Estimated by a model fitted to DFT

{"compound": "zinc-blende SiGe", "system": "Bi substituting for Si in the first coordination shell of Sb substituting for Ge, an ordered alloy", "method": "ML-HSE06", "remark": "shallow levels aren't counted", "energy of the +2/0 transition above the valence band top [eV]": 0.6}
{"compound": "diamond-cubic Ge", "space_group": "Fd-3m", "system": "Ga replacing a Ge atom next to an extra, interstitial K atom", "method": "surrogate HSE06", "binding energy (positive if they attract) (Fermi level at mid-gap) [eV]": 0.42}
{"compound": "monoclinic HfO2", "space_group": "P21/c", "system": "complex of Cd replacing a Hf atom and the Hf vacancy", "method": "surrogate HSE06", "binding energy of the complex formed via Cd_Hf(-2) + v_Hf(-2) → Cd_Hf–v_Hf(-4) [eV]": -0.14}
{"compound": "Mo", "space_group": "Im-3m", "system": "Y hopping via vacancies, bcc, on Mo's site, paired with a vacancy of Mo", "method": "estimated r2SCAN", "rate-limiting migration barrier [eV]": 1.65}
{"compound": "AlN", "space_group": "P63mc", "system": "+5 state of interstitial Bi, wurtzite", "method": "ML-predicted r2SCAN", "kinetic barrier to long-range diffusion [eV]": 2.56}
{"compound": "hexagonal La2O3", "space_group": "P-3m1", "system": "O monovacancy and the Cr_i defect on neighbouring sites", "method": "surrogate HSE06", "binding energy associated with v_O(+1) + Cr_i(+1) → v_O–Cr_i(+2) [eV]": 0.63}
{"compound": "BN", "space_group": "F-43m", "system": "As on N's site next to Be on B's site", "method": "ML-estimated HSE06", "equilibrium binding energy at mid-gap [eV]": -0.43}
{"compound": "4H-SiC", "system": "nearest-neighbor pair of selenium in place of one silicon atom and boron in place of one carbon atom", "method": "ML-predicted HSE06", "binding energy (positive if they attract) (B_C(-1) + Se_Si(+1) → B_C–Se_Si(0)) [eV]": 1.52}
{"compound": "hafnon, HfSiO4", "system": "Fe_Si-Ga_Hf pair", "method": "surrogate HSE06", "remark": "shallow levels aren't counted", "thermodynamic +1/0 level above the valence band [eV]": 0.85}
{"compound": "orthorhombic YF3", "system": "Ga atom at an interstitial site in charge state -1", "method": "ML-estimated r2SCAN", "rate-limiting migration barrier [eV]": 0.7}
{"compound": "wurtzite GaN", "system": "substitutional F on the N sublattice beside a Br_N substitution", "method": "ML-predicted HSE06", "binding energy (attraction positive) for Br_N(+2) + F_N(+2) → Br_N–F_N(+4) [eV]": -1.42}
{"compound": "bulk 2H-WSe2", "system": "nearest-neighbor pair of a Se interstitial and a missing W atom", "method": "ML-HSE06", "remark": "shallow levels aren't counted", "thermodynamic -1/-2 level above the valence band [eV]": 0.93}
{"compound": "wurtzite ZnO", "system": "nearest-neighbour pair of the V_Zn defect and substitutional Mo on the Zn site", "method": "ML-estimated HSE06", "remark": "shallow levels aren't counted", "ε(+1/0) above the valence band maximum [eV]": 1.48}
{"compound": "HfZrO4", "space_group": "Pc", "system": "Fe_Hf-Cr_i complex, an ordered alloy", "method": "estimated HSE06", "binding energy (positive if they attract) (Fermi level at the conduction band's bottom) [eV]": -0.04}
{"compound": "diamond cubic Si", "space_group": "Fd-3m", "system": "chlorine atom occupying a silicon site paired with an In_Si substitution", "method": "ML-predicted HSE06", "remark": "shallow levels aren't counted", "thermodynamic +1/0 level above the valence band [eV]": 0.9}
{"compound": "α-quartz SiO2", "system": "Se on the O site paired with a O vacancy with charge +2", "method": "surrogate HSE06", "migration enthalpy [eV]": 3.99}